* Sr2Pd5Ag5 in Pmmm: ML-DFT (r2SCAN) volume 19.8 Å³/atom